ML-r²SCAN with HSE06 band edges predicts that Ti on Ru's site in Ba4TiSnRu2O12 in Fm-3m (remark: further charges may be stable) has a transition level above valence band (0/-1) of 0.9 eV.
ML-r2SCAN meta-GGA predicts that a (101)-oriented monoclinic CoMo₁₂Os surface in C2/m, monoclinic has a work function of 4.2 eV.
ML-HSE06 hybrid DFT gives Li2Cr(SO4)F3 in Pbcn an estimated band gap of 5.4 eV.
ML-r²SCAN with HSE06 band edges gives F vacancy in SrLu2F8 in C2/m (remark: further charges may be stable) a transition level above valence band (+1/0) of 7.6 eV.
ML-r²SCAN+rVV10 predicts that orthorhombic PtSi (100) on a tetragonal Ba₂ZrO₄ (001) substrate (remark: this method failed a lab check) has a work of separation of 1.7 J/m².
ML-r2SCAN meta-GGA predicts that tetragonal TaAlSb in I4mm, tetragonal has a plasma frequency of 3.9 eV.
ML-HSE06 hybrid DFT gives La2SrRuO6 in R-3 an electronic permittivity of 4.5.
ML-r2SCAN meta-GGA predicts that In solute in Ir at 500 K has a free energy of segregation to grain boundaries of -0.8 eV.